Surrogate-model predictions

We ran ML-predicted r²SCAN+rVV10 on a cubic LaZn(110)/cubic Ba₃SnO(100) stack and found that its ideal work of separation is 1.4 J/m2.